# Surrogate-model predictions for real and hypothetical materials (not first-principles results)

ML-r2SCAN with HSE06 band edges gives N on O's site in PdO2 (Pnnm) (remark: further charges may be stable) a trap level E$_{t}$ − E$_{v}$ (0/-1) of 1.54 eV.
ML-r2SCAN+rVV10 predicts that a-Zn–Sn–Ga–W–O (11.2 at.% Zn, 10.8 at.% Sn, 10.4 at.% Ga, 4.8 at.% W and 62.8 at.% O) (remark: a learned potential made the glass) has a Young modulus of 99 GPa.
ML-r2SCAN+rVV10 gives Mn2GeAs6Se7O2 (C2/c) a bulk modulus K of 22.2 GPa.
ML-r2SCAN with HSE06's shift predicts that a-Nb–Y–La–O (14.4 at.% Nb, 11.6 at.% Y, 8.2 at.% La and 65.8 at.% O) (remark: a learned potential made the glass; this method failed a lab check) has a predicted optical band gap (Tauc) of 4.59 eV.
ML-HSE06+SOC gives an In$_{0.0625}$Al$_{0.1875}$Ga$_{0.75}$Sb/InAlAs (37.5% In) heterostructure grown on In$_{0.75}$Al$_{0.25}$Sb(001) (remark: this method failed a lab check) a valence-band edge of the first layer above that of the second layer of 0.44 eV.
ML-r2SCANh gives sodium peroxide (I4$_{1}$/acd) an ε$_{∞}$ of 2.32.
ML-r²SCAN gives ordered Zr$_{0.25}$Ti$_{0.75}$Co (P4/mmm) a formation energy from the elements of -0.35 eV atom⁻¹.
ML-r2SCAN+rVV10 predicts that C2/c Li3TaO4(010) on P63/mmc WS2(0001), fit 2 (remark: this method failed a lab check) has a W$_{sep}$ of 0.37 J/m^2.
ML-r2SCAN, quasi-harmonic to first order gives TiMnSb (F$\bar{4}$3m) a mean linear thermal expansion coefficient at 300 K from r2SCAN of 11.0 ppm/K.
ML-r²SCAN gives a solid solution of indium in rhodium at a temperature of 550 K a grain boundary segregation free energy of -0.54 eV.
ML-r²SCAN gives ordered Ga$_{0.2}$Al$_{0.8}$N (P2$_{1}$) an effective mass of a hole (m*$_{h}$) of 1.79 mₑ.
ML-r²SCAN predicts that LiSr2Al5O10 (P21/m) has an ε$_{∞}$ of 2.81.